ML-r2SCAN+rVV10 predicts that ordered SrTe0.75S0.25 [Pna2_1, no. 33] (remark: without LO-TO splitting) has a highest-frequency Γ mode without LO–TO splitting of 209 cm-1.

ML-HSE06 predicts that Sr6ZnIr2O12 [P-31m, no. 162] (remark: without LO-TO splitting) has a highest-frequency Γ mode without LO–TO splitting of 747 cm-1.

ML-r2SCAN gives BaSnTeO6 [P212121] (remark: without LO-TO splitting) a highest-frequency Γ mode without LO–TO splitting of 735 cm-1.

ML-r2SCAN predicts that TaNb2In6Ag3 [Cmcm] (remark: without LO-TO splitting) has a highest-frequency Γ mode without LO–TO splitting of 227 cm-1.

ML-r2SCAN predicts that YFeSb [F-43m, no. 216] (remark: without LO-TO splitting) has a highest-frequency Γ mode without LO–TO splitting of 188 cm-1.

ML-r2SCAN+U gives YZrO2N [C2/m] (remark: without LO-TO splitting) a highest-frequency Γ mode without LO–TO splitting of 753 cm-1.

ML-r2SCAN predicts that NbPtGa [F-43m, no. 216] (remark: without LO-TO splitting) has a highest-frequency Γ mode without LO–TO splitting of 220 cm-1.

ML-r2SCAN+rVV10 predicts that SbO2F [P2_1/c, no. 14] (remark: without LO-TO splitting) has a highest-frequency Γ mode without LO–TO splitting of 869 cm-1.

ML-r2SCAN predicts that SrV9Ag2SnS20 [P1, no. 1] (remark: without LO-TO splitting) has a highest-frequency Γ mode without LO–TO splitting of 426 cm-1.

ML-r2SCAN predicts that Be3Ga2Se6 [R3] (remark: without LO-TO splitting) has a highest-frequency Γ mode without LO–TO splitting of 538 cm-1.

ML-r2SCANh gives BiAuO3 [R3c, no. 161] (remark: without LO-TO splitting) a highest-frequency Γ mode without LO–TO splitting of 663 cm-1.

ML-r2SCANh gives In2GaP3 [Imm2, no. 44] (remark: without LO-TO splitting) a highest-frequency Γ mode without LO–TO splitting of 358 cm-1.